{"formula": "monoclinic ordered Ba3Sb1.5P0.5", "sg": "P2_1/c", "xc": "ML-r2SCAN+rVV10 shifted to the HSE06 gap", "optical birefringence at 589 nm": 0.3}
{"formula": "orthorhombic C6H5AgN2S", "sg": "P2_12_12_1", "xc": "ML-r2SCAN+rVV10 shifted to the HSE06 gap", "optical birefringence at 589 nm": 0.3}
{"formula": "monoclinic Be7 Hg1 Te8", "sg": "C2", "xc": "ML-r2SCAN shifted to the HSE06 gap with spin–orbit coupling", "optical birefringence at 589 nm": 0.05}
{"formula": "triclinic C28H40NiO2P2", "sg": "P-1", "xc": "ML-r2SCAN+rVV10 shifted to the HSE06 gap", "optical birefringence at 589 nm": 0.18}
{"formula": "hexagonal As2 Ge1 Sr3", "sg": "P-62m", "xc": "ML-r2SCAN+rVV10 shifted to the HSE06 gap", "optical birefringence at 589 nm": 0.9}
{"formula": "orthorhombic O1 Se2 Sm2", "sg": "Cmc2_1", "xc": "ML-r2SCAN shifted to the HSE06 gap", "optical birefringence at 589 nm": 0.13}
{"formula": "orthorhombic As7 Cs2 Mg8 Rb3", "sg": "Cmcm", "xc": "ML-r2SCAN+rVV10 shifted to the HSE06 gap", "optical birefringence at 589 nm": 0.08}
{"formula": "TlLaW2O8", "sg": "P4/nnc", "xc": "ML-r2SCAN shifted to the HSE06 gap", "optical birefringence at 589 nm": 0.024}